Sr₃Sb₄ (001) surface (P4₂/mnm, No. 136), from the bulk band edges / ML-r2SCAN / electron affinity: 2.85 eV
CuS4N2H4F2 (C2/m), (20-1) surface, from the bulk band edges / ML-r2SCAN+rVV10 / electron affinity: 4.97 eV
Ca₂InRhO₆ (010) surface (P2₁/c, No. 14), from the bulk band edges / ML-r2SCAN / electron affinity: 5.33 eV
Ba4Sb2S9 (Pnma), (201) surface, from the bulk band edges / ML-HSE06 / electron affinity: 2.96 eV
Ca6ZrS8 (Fm-3m), (100) surface, from the bulk band edges / ML-r2SCAN+rVV10 / electron affinity: 2.80 eV
Cu2GaSiTe3Se (Cm), (110) surface, from the bulk band edges / ML-r2SCAN+rVV10 / electron affinity: 4.41 eV
Rb₄SeO₅ (001) surface (I4/m, No. 87), from the bulk band edges / ML-HSE06 / electron affinity: 0.11 eV
RbFeCr₂O₈ (011) surface (Pnma, No. 62), from the bulk band edges / ML-r2SCAN+U / electron affinity: 5.75 eV
CaS (331) surface (Fm3̄m, No. 225), from the bulk band edges / ML-HSE06 / electron affinity: 2.05 eV
HgMnAl₄Se₈ (100) surface (P4̄, No. 81), from the bulk band edges / ML-HSE06 / electron affinity: 4.70 eV
SrAsTe (101̄0) surface (P3, No. 143), from the bulk band edges / ML-r2SCAN+rVV10 / electron affinity: 3.43 eV
KPa₃O₈ (022̄1) surface (R3̄m, No. 166), from the bulk band edges / ML-r2SCAN / electron affinity: 2.93 eV